formula	symmetry	method	ρ<sub>0</sub> × λ [×10⁻¹⁶ Ω m²]
V<sub>4</sub>CrPt<sub>5</sub>	#123	ML-DFT-r2SCAN	13.1
Y<sub>3</sub>Cu<sub>2</sub>Ag<sub>4</sub>	#12	ML-DFT-r2SCAN	13.7
CaBaMgGe	#156	ML-DFT-r2SCAN	87
SmReIr<sub>2</sub>Pd<sub>2</sub>Ru<sub>11</sub>	#69	ML-DFT-r2SCAN	9.9
NiRu3Ga4	Pmmm	ML-DFT-r2SCAN	12.9
Y<sub>5</sub>Rh<sub>6</sub>As	#64	ML-DFT-r2SCAN	26.9
NaLi<sub>6</sub>Se<sub>4</sub>	#166	ML-DFT-r2SCAN	45.4
BaPt<sub>2</sub>Ir<sub>2</sub>	#14	ML-DFT-r2SCAN	24.8
Ce<sub>4</sub>AlSi<sub>2</sub>	#63	ML-r2SCAN+rVV10	37.6
Ce<sub>5</sub>S<sub>4</sub>	#166	ML-DFT-r2SCAN	27.1
LaPd5Sn2	Immm	ML-DFT-r2SCAN	17.4
BaGa<sub>6</sub>	#63	ML-DFT-r2SCAN	35.4